Compound	Space group	Method	Remark	Result
pyrochlore La₂Zr₂O₇(110) on top of rhombohedral CaMgC₂O₆(213̄4), lattice match 2	-	ML-r2SCAN+rVV10	this method failed a lab check	work of separation 0.77 J/m²
Bi2 Nb3 Ta5 Te5	#107	ML-r²SCAN	-	plasma frequency 2.78 eV